Surrogate-model predictions

Crystal & Method & Remark & Result \\
\hline
cubic CdS(110)/monoclinic TiS$_{3}$(001) interface & ML-r²SCAN+rVV10 & - & work of interfacial separation 0.27 J m-2 \\
hexagonal Nb$_{3}$S$_{4}$(10$\bar{1}$0)/cubic SrF$_{2}$(111) interface & ML-r²SCAN+rVV10 & this method failed a lab check: work of separation & work of interfacial separation 0.83 J m-2 \\
hexagonal TaSi$_{2}$(10$\bar{1}$0)/rhombohedral NaInSe$_{2}$(11$\bar{2}$0) interface & ML-r²SCAN+rVV10 & this method failed a lab check: work of separation & work of interfacial separation 1.61 J m-2 \\
RuB$_{2}$(110) (ruthenium diboride structure) with a RuAl(110) overlayer & ML-r²SCAN+rVV10 & this method has passed no lab check, and failed one on pairs that react & work of separation (WoS) 4.26 J m-2 \\